Compound & Functional & Remark & Static relative permittivity εr \\
\hline
amorphous Te–W–O (24.6 at.% Te, 6.5 at.% W and 68.8 at.% O) & ML-r2SCAN meta-GGA & a learned potential made the glass & 25.2 \\
amorphous Au79In21 oxide & ML-r2SCAN meta-GGA & a learned potential made the glass & 14.8 \\
amorphous W–Zr–O (20.8 at.% W, 5.5 at.% Zr and 73.6 at.% O) & ML-r2SCAN meta-GGA & a learned potential made the glass & 11.7 \\
amorphous Si47K28B18Na7 oxide & ML-r2SCAN meta-GGA & a learned potential made the glass & 5.47 \\
amorphous Zr–Si–Nb–O (15.5 at.% Zr, 10.3 at.% Si, 6.5 at.% Nb and 67.7 at.% O) & ML-r2SCAN meta-GGA & a learned potential made the glass & 14.4 \\
amorphous Zr–Al–Ge–Ti–O (18.8 at.% Zr, 8.3 at.% Al, 5.2 at.% Ge, 2.4 at.% Ti and 65.3 at.% O) & ML-r2SCAN meta-GGA & a learned potential made the glass & 17.2 \\
amorphous In–Ga–Sn–O (15.3 at.% In, 14.1 at.% Ga, 8.8 at.% Sn and 61.8 at.% O) & ML-r2SCAN meta-GGA & a learned potential made the glass & 14.3 \\
amorphous Si–Y–Al–O–N (28.5 at.% Si, 6.7 at.% Y, 4.4 at.% Al, 33.8 at.% O and 26.6 at.% N) & ML-r2SCAN meta-GGA & a learned potential made the glass & 9.0 \\
amorphous HfTeSe (atomic ratio Hf:Te:Se = 13:83:4) & ML-r2SCAN meta-GGA & a learned potential made the glass & 31.0 \\
amorphous Sc36Nb34Zn30 oxide & ML-r2SCAN meta-GGA & a learned potential made the glass & 21.2 \\
amorphous Ge–Si–O–N (36.2 at.% Ge, 2.3 at.% Si, 30.8 at.% O and 30.8 at.% N) & ML-r2SCAN meta-GGA & a learned potential made the glass & 9.5 \\
amorphous Ti48Sr24Na16Te12 oxide & ML-r2SCAN meta-GGA & a learned potential made the glass & 17.2 \\